{"formula": "tetragonal La₃Al₅V₂Zn₉Ga₄", "sg": "I-4m2", "xc": "ML-r2SCAN", "Drude plasma frequency [eV]": 2.2}